Surrogate-model predictions

Formula; Space group; Case; Functional; Result
indium(III) phosphide (InP); -; vanadium hopping between interstitial positions, q = +1; surrogate r2SCAN meta-GGA; migration barrier 1.04 eV
ZnSe; F-43m; Se-site P with an adjacent Se vacancy with charge +1, zinc-blende; ML-predicted r2SCAN; long-range migration barrier 1.67 eV
SiC; P63mc; Ca(i) with charge +2, 4H; ML-r2SCAN; activation energy for migration 2.38 eV
Si2N2O; -; Y(i) with charge +3, orthorhombic; estimated r2SCAN; migration barrier 1.31 eV
polar orthorhombic HfO2; -; N atom at an interstitial site in the +3 charge state; ML-r2SCAN; migration barrier 0.94 eV
SrTiO3; I4/mcm; Mo on interstitial sites, q = +2, tetragonal; ML-estimated r2SCAN; migration energy 1.69 eV
zinc-blende CdTe; -; interstitial W atoms in the +1 charge state; surrogate r2SCAN; hopping barrier for long-range diffusion 0.79 eV
CoSi2; Fm-3m; Zn migration by the vacancy mechanism, fluorite-type, on Si's site, paired with a vacancy of Si; ML-estimated r2SCAN; migration enthalpy 1.92 eV